Within ML-r²SCAN, a (001)-oriented orthorhombic ordered MnSn0.5Ge0.5 surface in #59 is found to have an electron work function of 4.46 eV. Within ML-r²SCAN+rVV10 with HSE06 band edges, R-3m Sb(0001) on a P6_3/mmc Li3P(0001) substrate (remark: this method failed a lab check) is found to have an E_c − E_F at the interface of 0.75 eV. Within ML-QSGW, rhombohedral CaHgO2 in #166 is found to have an estimated energy gap of 5.71 eV. LuVZn in P-62m was studied in ML-r²SCAN, where its unscreened plasma frequency equals 1.86 eV. tetragonal CaAgMgF6 in #102 was studied in ML-r²SCAN and HSE06, where its static ε_r equals 6.7. YB2 on Ge(110) was studied in ML-r²SCAN with HSE06 band edges (remark: this method failed a lab check), where its E_c − E_F at the interface equals 0.54 eV. Within ML-r²SCAN, a (10-11)-oriented hexagonal Hf3Ti2Si3 surface in #193 is found to have an electron work function of 3.53 eV. monoclinic Na2Ag2ZrS4 in #12 was studied in ML-r²SCAN (remark: without LO-TO splitting), where its ω_max(Γ) equals 311 cm^-1. a (10-1)-oriented monoclinic Pd3Bi4 surface in #12 was studied in ML-r²SCAN, where its electron work function equals 4.17 eV. Within ML-r²SCAN, the a-SiO2/a-HfO2 interface with Be–Nd oxide interlayer (cation ratio 50:50) (remark: a learned potential made the glass; this method failed a lab check; the HfO2 is largely crystalline) is found to have a threshold voltage shift of -0.311 V. a (10-10)-oriented hexagonal BaPt3Zn2 surface in #191 was studied in ML-r²SCAN, where its electron work function equals 2.52 eV. monoclinic BeSb18H17NCl4 in #4 was studied in ML-r²SCAN+rVV10, where its hole eff. mass equals 1.36 m₀. Within ML-r²SCAN, a (111)-oriented tetragonal Gd3HfCo3H11 surface in #139 is found to have a surface energy σ of 1.21 J/m². Within ML-r²SCAN, amorphous 48Al2O3-41La2O3-11Ta2O5 (mol%) (remark: a learned potential made the glass) is found to have a low-frequency dielectric constant of 16.7. Within ML-r²SCAN+rVV10, monoclinic KScCd9In2Te14 in #4 is found to have an estimated energy gap of 1.43 eV. monoclinic Mn2NbO3(PO4) in #8 was studied in ML-r²SCAN+U, where its estimated energy gap equals 2.79 eV. amorphous 52.8MgO-45.7SiO2-1.5Sc2O3 (mol%) was studied in an ML model of a learned potential, where its dens. equals 2.69 g/cm³. Fm-3m Pd(111) on P-62m SrAs(10-10) was studied in ML-r²SCAN+rVV10 with HSE06 band edges (remark: this method failed a lab check), where its E_c − E_F at the interface equals 0.06 eV. the Hg0.5625Zn0.3125Cd0.125S0.125Se0.875–In0.125Al0.875As0.0625P0.9375 heterointerface on a (001) InP substrate was studied in ML-HSE06+SOC (remark: this method failed a lab check), where its E_c(second layer) - E_c(first layer) equals 0.90 eV. a (110)-oriented orthorhombic CoScCrO4 surface in #74 was studied in ML-r²SCAN+U, where its E_vac − E_VBM equals 4.52 eV. Within ML-r²SCAN, a neutral O monovacancy in orthorhombic Na2Ra2UO2S4 in #25 (O-rich limit) is found to have an energy of formation of 4.75 eV. a (10-11)-oriented rhombohedral KTmS2 surface in #166 (from the bulk band edges) was studied in ML-HSE06 (remark: 4f levels left out), where its E_vac − E_VBM equals 5.03 eV. The (40-1) surface of Y3Au2Sn4 in C2/m was studied in ML-r²SCAN, where its ΔE_H* (r2SCAN) equals -0.21 eV. Within ML-r²SCAN+rVV10, amorphous Zr15Ga27S37Si21 (remark: a learned potential made the glass) is found to have a Young's modulus E of 65 GPa. Within ML-r²SCAN, Ni2PdPt3 in P4/mmm is found to have an unscreened plasma frequency of 6.70 eV. Within ML-r²SCAN with HSE06 band edges, C on P's site in ZnP2 in P43212 (remark: further charges may be stable) is found to have an ε(0/-) − E_v of 0.54 eV. Within ML-r²SCAN+rVV10, cubic AgY5Te8 in #216 (remark: without LO-TO splitting) is found to have an ω_max(Γ) of 192 cm^-1. trigonal Sr15La8Sn3Sb12 in #162 was studied in ML-r²SCAN+rVV10, where its heat of formation equals -1.16 eV per atom. Within ML-r²SCAN+rVV10, the interface between TiN(001) and Ti-terminated Ti2GaC(0001) (remark: this method failed a lab check) is found to have a work of separation (WoS) of 2.98 J/m². bilayer CdAlP2Se6 was studied in ML-r²SCAN+rVV10 (remark: this method failed a lab check), where its interlayer separation energy equals 0.249 J/m². Within ML-r²SCAN+rVV10, a (310)-oriented CsCl-type EuSe surface is found to have an electron work function of 2.86 eV. Within ML-RPBE, the (0001) surface of Ta3Pd2 in R-3m is found to have an adsorption energy of atomic nitrogen at the GGA-RPBE level of 0.46 eV.